ML-r²SCAN predicts that the interface between Hf3Co and HfO2 (remark: a learned potential made the glass) has an unrelaxed Wad of 3.77 J m⁻².

ML-r²SCAN gives the interface between IrOs and ZrO2 (remark: a learned potential made the glass) an unrelaxed Wad of 2.26 J m⁻².

ML-r²SCAN predicts that the interface between TaPt and Al2O3 (remark: a learned potential made the glass) has an unrelaxed Wad of 2.36 J m⁻².

ML-r²SCAN gives the interface between crystalline NbTaN2 and HfO2 (remark: a learned potential made the glass) an unrelaxed Wad of 1.46 J m⁻².

ML-r²SCAN predicts that TaTc on amorphous Al2O3 with 2 O/nm² between them (remark: a learned potential made the glass) has an unrelaxed Wad of 2.54 J m⁻².

ML-r²SCAN predicts that the interface between crystalline AlNb and HfO2 (remark: a learned potential made the glass) has an unrelaxed Wad of 2.52 J m⁻².

ML-r²SCAN gives the interface between largely disordered NiPb and ZrO2 (remark: a learned potential made the glass) an unrelaxed Wad of 0.34 J m⁻².

ML-r²SCAN gives the interface between Si3Mn and ZrO2 (remark: a learned potential made the glass) an unrelaxed Wad of 1.72 J m⁻².

ML-r²SCAN predicts that the interface between IrTc and HfO2, interfacial oxygen 7 nm⁻² (remark: a learned potential made the glass) has an unrelaxed Wad of 2.39 J m⁻².

ML-r²SCAN gives the interface between crystalline MoTa and ZrO2, interfacial oxygen 4.5 nm⁻² (remark: a learned potential made the glass) an unrelaxed Wad of 3.15 J m⁻².

ML-r²SCAN gives CaCd on amorphous HfO2 (remark: a learned potential made the glass) an unrelaxed Wad of 2.51 J m⁻².

ML-r²SCAN gives the interface between crystalline Ti3MoC4 and Al2O3 (remark: a learned potential made the glass) an unrelaxed Wad of 0.97 J m⁻².

ML-r²SCAN predicts that the interface between TiY and SiO2 (remark: a learned potential made the glass) has an unrelaxed Wad of 3.22 J m⁻².

ML-r²SCAN gives the interface between Ba3Au and Al2O3 (remark: a learned potential made the glass) an unrelaxed Wad of 2.14 J m⁻².

ML-r²SCAN gives the interface between Re3Ta and HfSiO4 (remark: a learned potential made the glass) an unrelaxed Wad of 1.99 J m⁻².

ML-r²SCAN predicts that the interface between Ti3Al and HfSiO4 (remark: a learned potential made the glass) has an unrelaxed Wad of 2.46 J m⁻².

ML-r²SCAN gives the interface between HfY and Al2O3, interfacial oxygen 7 nm⁻² (remark: a learned potential made the glass) an unrelaxed Wad of 2.86 J m⁻².

ML-r²SCAN predicts that crystalline Tl3HfN4 on amorphous HfO2 with 4.5 O/nm² between them (remark: a learned potential made the glass) has an unrelaxed Wad of 2.81 J m⁻².

ML-r²SCAN predicts that the interface between OsPb and Al2O3 (remark: a learned potential made the glass) has an unrelaxed Wad of 0.22 J m⁻².

ML-r²SCAN gives the interface between Os3Al and HfO2, interfacial oxygen 4.5 nm⁻² (remark: a learned potential made the glass) an unrelaxed Wad of 3.03 J m⁻².

ML-r²SCAN predicts that CaSi3 on amorphous Al2O3 (remark: a learned potential made the glass) has an unrelaxed Wad of 1.69 J m⁻².

ML-r²SCAN gives BeSn on amorphous ZrO2 with 7 O/nm² between them (remark: a learned potential made the glass) an unrelaxed Wad of 3.67 J m⁻².

ML-r²SCAN predicts that Ta3W on amorphous Al2O3 (remark: a learned potential made the glass) has an unrelaxed Wad of 3.08 J m⁻².

ML-r²SCAN predicts that crystalline TaTi on amorphous Al2O3 (remark: a learned potential made the glass) has an unrelaxed Wad of 3.86 J m⁻².